A fitted model's guesses for possibly hypothetical materials:

With ML-r²SCAN+rVV10, we obtain for C2H3F3 in P-1 a c-axis hole effective mass of 6.2 m₀.
Calculations on rhombohedral K$_3$TiAl$_6$ZnO$_{13}$ in R$\bar{3}$m, #166 with ML-DFT (r2SCAN) yield a c-axis hole effective mass of 20.6 m₀.
Calculations on orthorhombic CaInAsO in Pmc2$_1$, #26 with ML-r²SCAN+rVV10 yield a c-axis hole effective mass of 0.97 m₀.
With ML-r²SCAN+U, we obtain for trigonal RbMnTl$_2$Ni$_2$F$_9$ in P$\bar{3}$m1, #164 a c-axis hole effective mass of 8.7 m₀.
With ML-DFT (r2SCAN), we obtain for triclinic La$_3$Mn$_2$H$_9$ in P$\bar{1}$, #2 a c-axis hole effective mass of 3.4 m₀.
With ML-DFT (r2SCAN), we obtain for LaPrP10S28 in P-6m2 a c-axis hole effective mass of 2.89 m₀.
With ML-r²SCAN+U, we obtain for tetragonal CaMg$_{14}$NiO$_{16}$ in P4/mmm, #123 a c-axis hole effective mass of 3.8 m₀.
With ML-DFT (r2SCAN), we obtain for tetragonal ZnGeAsP in P$\bar{4}$2$_1$c, #114 a c-axis hole effective mass of 0.37 m₀.
With ML-DFT (r2SCAN), we obtain for CsTaP2 in C2/c a c-axis hole effective mass of 0.43 m₀.
Calculations on CsAgZrSeS2 in Cmcm with ML-r²SCAN+rVV10 yield a c-axis hole effective mass of 0.62 m₀.
Calculations on orthorhombic KSnO(NbO$_4$) in Pna2$_1$, #33 with ML-DFT (r2SCAN) yield a c-axis hole effective mass of 3.9 m₀.
With ML-r²SCAN+rVV10, we obtain for monoclinic Li$_2$PbSnCl$_8$ in P2, #3 a c-axis hole effective mass of 2.43 m₀.